Throughout this document, values are a machine-learned model's estimates of what the named functional would produce, not calculations or measurements. Some random noise has been added.

The estimated HSE06 value of the sequential binding energy (energy with which the preformed neutral cluster holds one further neutral interstitial) for an interstitial O atom added to a dopant-vacancy complex of composition PV in Ge is about 1.9 eV.
Entry for As substituting for Ge at the interface that Ge(001) forms with Zr2Si (remark: an idealized interface): estimated r2SCAN segregation energy per atom (most stable interface position minus a position inside the semiconductor) = -1.5 eV.
For SiGe, ordered as zinc blende (the real alloy is random) with substitutional B on the Si site sitting right next to substitutional Nb on the Si site, the binding energy (neutral pair relative to its separate neutral parts, positive if bound) at the estimated HSE06 level of theory is 0.9 eV.
For reference, the estimated HSE06 neutral-interstitial binding energy for Na at an interstitial site attached to a cluster of two C substituted next to a vacancy in silicon is 3.5 eV.
Here the solute segregation energy (energy with the dopant at its preferred interface site less that with it in the semiconductor) for an interstitial Ag atom at the Ge(001) face beneath a layer of ZrGe (remark: an idealized interface) is given by estimated r2SCAN as -1.94 eV.
Q: What is the estimated HSE06 pair binding energy (energy of the isolated neutral defects minus that of the neutral pair) for one Al atom in place of a host W atom and substitutional F on the S site side by side in monolayer WS2? A: 2.2 eV.
In the case of the Ni(111)/LaInO3(100) (orthorhombic perovskite structure) boundary decorated with 11.7 atoms of H per square nanometre (remark: not checked against measurements), the relaxed work of separation (cost per unit area of detaching the film, with the impurity on the more favourable face) from estimated r2SCAN is about 1.0 J/m².
The estimated HSE06 neutral-pair binding energy (positive when the pair is more stable than its separate neutral parts) for Ge substituting for Ga and an extra Al atom between lattice sites on neighbouring sites in zinc-blende GaP is about 0.1 eV.
With exchange and correlation described by estimated HSE06, the vacancy-dopant cluster binding energy (amount by which the neutral cluster lies below all its isolated neutral parts) for a monovacancy with two Ga and two C substituted in its first shell in silicon is 3.5 eV.
In estimated r2SCAN, the bulk-to-interface segregation energy associated with Mg substituting for Si at an interface site in the Ca5Ge3/Si(001) stack (remark: an idealized interface) is -2.7 eV.
In the estimated HSE06 description of the nearest-neighbour configuration of the As_Al substitutional defect and an interstitial vanadium atom in rhombohedral LaAlO3, the pair binding energy (energy of the isolated neutral defects minus that of the neutral pair) is 2.9 eV.
Next is a pair of adjacent defects in zircon, ZrSiO4 comprising the Zn-on-Si substitution and a single Li atom replacing Zr, where estimated HSE06 puts the pair binding energy (energy of the isolated neutral defects minus that of the neutral pair) at 0.0 eV.
Property: pair binding energy (neutral charge states, negative if unbound); system: the Ru interstitial directly beside Mn at an interstitial site in bixbyite Sc2O3; estimated HSE06 value: about 0.40 eV.
The estimated r2SCAN+rVV10 data give the relaxed separation work (lower of the values for leaving the impurity on the film or on the substrate) for a layer of Al(111) on a substrate of Ti-ended TiB2(0001) (aluminium diboride structure) with 9.0e14 N atoms per square centimetre sandwiched between them (remark: this method has passed no lab check, and failed one on pairs that react) as about 2.7 J/m².
Estimated HSE06 | a complex of Ru at an interstitial site and a single Cu atom replacing Sr at nearest-neighbour separation in SrTiO3 | complex binding energy (sum of the two neutral formation energies minus that of the neutral pair) | about 4.3 eV
